Surrogate-model predictions

Calculations on B on Si's site next to S on Si's site in 4H-SiC with surrogate HSE06 (remark: shallow levels aren't counted) yield a +1/0 charge-state transition energy above the VBM of 2.34 eV. With surrogate HSE06, we obtain for Ag on Si's site next to interstitial Li in Si-I (remark: shallow levels aren't counted) a location of ε(+1/0) above the valence band edge of 0.36 eV. With ML-HSE06, we obtain for C substituting for La as a nearest neighbour of Si at a site normally held by La in A-type La2O3 (remark: shallow levels aren't counted) a transition level above valence band (0/-2) of 3.99 eV. With ML-estimated HSE06, we obtain for the nearest-neighbour pair of a single C atom replacing O and Mn at a site normally held by In in bixbyite In2O3 (remark: shallow levels aren't counted) a ε(+4/+2) − E_V of 2.07 eV. Calculations on a complex of a Cr interstitial and a Li interstitial in monoclinic HfO2 (P21/c) with ML-HSE06 (remark: shallow levels aren't counted) yield a thermodynamic charge transition level (+3/+2) from the valence band of 2.65 eV.